Calculated results with some random noise added

approximate HSE gives B on C's site next to Cl on C's site in 4H-SiC in P63mc a binding energy (positive if they attract) (B_C(-1) + Cl_C(0) → B_C–Cl_C(-1)) of 0.66 eV. approximate HSE predicts that a silicon vacancy defect (Vac$_\text{Si}$) in low quartz (SiO$_{2}$) (remark: v_Si(-3) may not be converged; v_Si(-4) may not be converged) has a transition level above valence band (-3/-4) of 5.74 eV. approximate HSE gives the germanium-titanium pair (Ge$_\text{Al}$–Ti$_\text{Al}$) in sapphire (Al$_{2}$O$_{3}$) a binding energy (positive if they attract) (between neutral defects) of 0.38 eV. approximate HSE gives diffusion of interstitial silver in zinc blende InP (+1 charge state) a migration barrier (in all three dimensions) of 0.13 eV. approximate HSE predicts that the carbon-oxygen pair (C$_\text{N}$–O$_\text{N}$) in β-Si$_{3}$N$_{4}$ (remark: the host may rearrange around O_N(0)) has a binding energy (positive if they attract) (between neutral defects) of 2.27 eV. approximate HSE predicts that the nitrogen-hydrogen pair (N$_\text{O}$–H$_\text{i}$) in ferroelectric orthorhombic HfO$_{2}$ has a binding energy (positive if they attract) (between neutral defects) of 4.85 eV. approximate HSE predicts that the germanium-hafnium pair (Ge$_\text{Zr}$–Hf$_\text{Zr}$) in monoclinic ZrO$_{2}$ in P2$_{1}$/c has a binding energy (positive if they attract) (between neutral defects) of 0.21 eV. approximate HSE gives the beryllium-beryllium pair (Be$_\text{Al}$–Be$_\text{Al}$) in w-AlN a transition level above valence band (-1/-2) of 2.09 eV. approximate HSE gives N on O's site next to Zn on In's site in bixbyite In2O3 in Ia-3 a transition level above valence band (+4/+3) of 0.97 eV. approximate HSE predicts that As on C's site next to S on C's site in C in Fd-3m (remark: As_C–S_C(+1) has rearranged away from the named sites; the host may rearrange around As_C–S_C(+1)) has a binding energy (positive if they attract) (As_C(+1) + S_C(0) → As_C–S_C(+1)) of 0.26 eV. approximate HSE gives the calcium-vacancy pair (Ca$_\text{La}$–Vac$_\text{Al}$) in rhombohedral LaAlO$_{3}$ (remark: the host may rearrange around Ca_La–v_Al(0); the host may rearrange around v_Al(+1)) a binding energy (positive if they attract) (Ca_La(-1) + v_Al(+1) → Ca_La–v_Al(0)) of 1.32 eV. approximate HSE predicts that the titanium-oxygen pair (Ti$_\text{Ga}$–O$_\text{i}$) in beta-Ga$_{2}$O$_{3}$ in C2/m has a binding energy (positive if they attract) (between neutral defects) of 1.15 eV. approximate HSE gives the sulfur-tin pair (S$_\text{N}$–Sn$_\text{Ga}$) in alpha-GaN a binding energy (positive if they attract) (S_N(+1) + Sn_Ga(+1) + e⁻ → S_N–Sn_Ga(+1)) of -0.84 eV. approximate HSE predicts that the aluminum-vacancy pair (Al$_\text{Ga}$–Vac$_\text{O}$) in InGaZnO$_{4}$ in P2/m (alloy with ordered site occupancy) has a binding energy (positive if they attract) (Al_Ga(0) + v_O(+2) → Al_Ga–v_O(+2)) of 0 eV. approximate HSE gives the aluminum-aluminum pair (Al$_\text{Si}$–Al$_\text{Si}$) in diamond cubic Si a transition level above valence band (-1/-2) of 1.39 eV.